Surrogate-model predictions

Formula; Space group; System; Functional; Remark; Result
anatase titanium dioxide; No. 141; S dopant on an O site paired with an Y dopant on a Ti site (SO–YTi); ML-predicted HSE06 hybrid DFT; shallow levels aren't counted; E(+5/+3) - E_VBM 1.85 eV
monoclinic hafnium oxide; -; F dopant on an O site paired with a Na interstitial defect (F_O–Na_i); ML-estimated HSE06 hybrid DFT; shallow levels aren't counted; E(-1/-2) - E_VBM 5.63 eV
CuAu-I ordered InGaAs2; P-4m2; Al on In's site next to interstitial Cl, an ordered alloy; estimated HSE06 hybrid DFT; -; binding energy of the complex (Al_In⁰ + Cl_i⁻¹ → (Al_In–Cl_i)⁻¹, energy cost of separating the pair) 0.25 eV
4H-silicon carbide; -; Sb dopant on a Si site paired with a H interstitial defect (Sb_Si–H_i); ML-estimated HSE06 hybrid DFT; -; binding energy of the complex (neutral pair from neutral constituents, energy cost of separating the pair) 2.6 eV
h-boron nitride; -; Y dopant on a B site paired with a Zr dopant on a B site (YB–ZrB); surrogate HSE06 hybrid DFT; -; binding energy of the complex (p-type limit, EF = Ev, energy cost of separating the pair) 0.28 eV
2H-tungsten disulfide; No. 194; S vacancy paired with a Co interstitial defect (V_S–Co_i); ML-estimated HSE06 hybrid DFT; shallow levels aren't counted; E(+1/0) - E_VBM 0.29 eV
wurtzite beryllium oxide; No. 186; Fe dopant on a Be site paired with a Be vacancy (FeBe–VBe); ML-HSE06 hybrid DFT; shallow levels aren't counted; E(-1/-2) - E_VBM 4.88 eV
cubic Y2O3; Ia-3; La-on-Y substitution next to a Mn-on-Y substitution; ML-predicted HSE06 hybrid DFT; shallow levels aren't counted; E(+1/0) - E_VBM 1.72 eV
rutile tin dioxide; -; C dopant on an O site paired with a H interstitial defect (C_O–H_i); ML-estimated HSE06 hybrid DFT; shallow levels aren't counted; E(+3/0) - E_VBM 2.09 eV
α-quartz silica; -; P dopant on a Si site paired with a Sb dopant on a Si site (PSi–SbSi); surrogate HSE06 hybrid DFT; -; binding energy of the complex (P_Si⁺¹ + Sb_Si⁺¹ → (P_Si–Sb_Si)⁺², energy cost of separating the pair) -0.9 eV
ZB indium phosphide; -; F dopant on a P site paired with an O dopant on a P site (FP–OP); surrogate HSE06 hybrid DFT; -; binding energy of the complex (F_P⁰ + O_P⁰ → (F_P–O_P)⁰, energy cost of separating the pair) 0.73 eV
zinc-blende GaP; F-43m; Te on P's site next to interstitial C; estimated HSE06 hybrid DFT; -; binding energy of the complex (Te_P⁺¹ + C_i⁻² → (Te_P–C_i)⁻¹, energy cost of separating the pair) 1.14 eV